A fitted model's guesses for possibly hypothetical materials (not simulated directly)

Calculations on Hf7Si (space group C2/m) with ML-r2SCAN meta-GGA yield an E_f of -0.16 eV per atom.

Calculations on Mg3Zr4Ta6Sb11As2Ir13 (space group P212121) with ML-r2SCAN+rVV10 yield an E_f of -0.72 eV per atom.

Calculations on Y2TmBi9O18 (space group P-6m2) with ML-HSE06 hybrid DFT yield an E_f of -1.68 eV per atom.

Calculations on NiMn2S3 (space group R-3c) with ML-r2SCAN meta-GGA yield an E_f of -0.85 eV per atom.